Values estimated by a neural network for known or invented materials:

Crystal & Space group & System & Theory & Remark & Result \\
\hline
monoclinic BaAgScSe3 & P21/m & - & ML-r²SCAN & - & binding energy E_pol of a hole polaron 42 meV \\
monoclinic MnAuF6 & P21/c & - & ML-r2SCAN shifted to the HSE06 gap & - & optical absorption edge at 1 μm⁻¹ (direct transitions only) 2.61 eV \\
Fm-3m KCl(110) on P-4m2 Ga2AsP(100) [zincblende (110)] & - & - & ML-r2SCAN+rVV10 & - & dipole-induced potential shift at the interface -1.93 eV \\
monoclinic AgZnInSe3 & Cm & (101) slab, from the bulk band edges & ML-HSE06 & - & EA 4.77 eV \\
La2Cu2AsO2S & P4mm & - & ML-r²SCAN & - & unscreened intraband plasma energy 2.45 eV \\
Cs3Sb7O9Se3 & P63 & - & ML-r²SCAN & - & heat of formation with spin-orbit effects included -1.32 eV per atom \\
monoclinic C3H10CdNO7P & Cc & (010) slab & ML-r²SCAN & - & energy of occupied surface states above the valence band maximum 0.56 eV \\
tetragonal Ti2Ni3 & I4/mmm & - & ML-r²SCAN & - & CIE 1976 lightness 75.7 \\
monoclinic Tl2LiNiF6 & C2/m & - & ML-r2SCAN+U shifted to the HSE06 gap & - & birefringence (λ = 589 nm) 0.084 \\
tetragonal BaAgZr2F11 & I41/a & - & ML-r²SCAN & - & E(VB) − E(VB−1) 0.000 eV \\
hexagonal AcHPo & P-6m2 & - & ML-r2SCAN shifted to the HSE06 gap+SOC & - & estimated offset of the absorption onset above the band gap 0.147 eV \\
monoclinic La3VCu & P21/c & - & ML-r²SCAN & - & RMS Fermi velocity 1.81 ×10⁵ m/s \\
Zn2P2O7 & P21/c & at 300 K & ML-r2SCAN+U & - & phonon thermal conductivity parallel to c 2.02 W/m-K \\
Hf3AsSe & Cmcm & - & ML-r²SCAN & - & R at λ = 650 nm 54.8 % \\
rhombohedral N2TeSe2 & R3m & - & ML-r2SCAN+rVV10 & - & estimated dE_g^dir/d ln V 0.34 eV \\
film of TiAl(001) [P4/mmm] on NbGe2(0001) [P6222] & - & - & ML-r2SCAN+rVV10 & - & shortest interatomic distance across the interface 2.55 Å \\
triclinic ReSi2As2PO15 & P-1 & - & ML-r²SCAN & - & energy difference from the first conduction band to the next with the same spin 0.02 eV \\
cubic Ba3MgTe2Pb3Br10 & I213 & - & ML-r2SCAN+rVV10 & - & Debye characteristic temperature from the first moment of the phonon spectrum 169 K \\
orthorhombic Fe6N5Si & Imm2 & - & ML-r²SCAN & - & saturation magnetic polarisation J_s 0.003 T \\
tetragonal Mg4Sc2In2Ga8Ag & P-4m2 & - & ML-r²SCAN & - & fraction of incident sunlight absorbed by an opaque specimen 24.9 % \\
triclinic C12F34Gd2As2O26P4 & P-1 & - & ML-r2SCAN+rVV10 shifted to the HSE06 gap & - & Δn (long-wavelength limit) 0.080 \\
hexagonal LiVSi2N4 & P63/mmc & - & ML-r²SCAN & - & E_coh per atom 5.58 eV per atom \\
film of Mg(10-10) [P63/mmc] on PdTe(10-10) [P63/mmc] & - & - & ML-r2SCAN+rVV10 & - & work function difference (Mg minus PdTe) -1.29 eV \\
orthorhombic TaTiVMo & Imm2 & - & ML-r²SCAN & probably metallic, and in good metals electrons carry most of the heat & minimum lattice contribution to the thermal conductivity 0.90 W/m-K \\